Source of all values: a machine-learned model estimating the named method's output, not calculations or measurements. Some random noise has been added.

If you need the interfacial work of separation for the Cu(111)/paratellurite-type TeO2(101) interface with sulfur impurities at 7.0e14 cm⁻² (remark: this method failed a lab check: a work of adhesion's change between two substrates), ML-estimated r²SCAN+rVV10 gives about 0.4 J m-2.
Result for interstitial palladium placed at the PdCu3-on-Si(110) interface (remark: an idealized interface), ML-estimated r2SCAN meta-GGA level, energy of segregation (dopant at the optimal interface site minus dopant in the semiconductor): -1.5 eV.
For the complex formed by a Ba atom occupying a Ge lattice site and a Ba atom occupying a Si lattice site in zinc-blende Si0.5Ge0.5 (ordered alloy), the binding energy E_b (isolated defects minus complex) for neutral pair from neutral constituents at the ML-estimated HSE06 hybrid DFT level of theory is 2.4 eV.
For Pt(001) on delafossite-type PtCoO2(11-20) with 5.8e14 atoms/cm² of hydrogen between them (remark: this method has passed no lab check, and failed one on pairs that react), the relaxed work of separation at the ML-estimated r²SCAN+rVV10 level of theory is about 2.3 J m-2.
